Estimates for ideal, clean interfaces

| Crystal | Functional | Remark | Work of separation per unit area [J/m²] |
|---|---|---|---|
| Fd-3m YRh2(110)/Fd-3m LaPt2(100) | surrogate r²SCAN+rVV10 | - | 3.24 |
| C2/m Zn2V2O7(110)/P4/nmm LaCuOSe(101) | surrogate r²SCAN+rVV10 | - | 0.83 |
| P-6m2 TaN(11-20) on P2/c Lu2WO6(101) | surrogate r²SCAN+rVV10 | this method failed a lab check: work of separation | 2.29 |
| Pm-3m TiTc(110) on I-42d AgInTe2(110) | surrogate r²SCAN+rVV10 | this method failed a lab check: work of separation | 1.96 |
| Pnma NiSi(111) on Fm-3m VN(100) | surrogate r²SCAN+rVV10 | - | 2.19 |
| Fm-3m CaF2(111)/P6_3/mmc TlInS2(0001) | surrogate r²SCAN+rVV10 | - | 0.23 |
| P6222 NbSi2(0001) on Fm-3m Pb(100) | surrogate r²SCAN+rVV10 | - | 1.59 |
| C2/m CuAl(001) on P6/mmm NdGa2(0001) | surrogate r²SCAN+rVV10 | - | 2.84 |
| P63/mmc MoSe2(0001) on Fdd2 PdF4(110) | surrogate r²SCAN+rVV10 | - | 0.61 |
| Fm-3m HfN(100)/P4_2/mnm ZnSb2O6(100) | surrogate r²SCAN+rVV10 | this method failed a lab check: work of separation | 3.57 |
| Fd-3m LaPt2(111)/R-3c AlF3(0001) | surrogate r²SCAN+rVV10 | this method failed a lab check: work of separation | 2.13 |
| Fm-3m SnF3(100)/F-43m InP(100) | surrogate r²SCAN+rVV10 | - | 0.68 |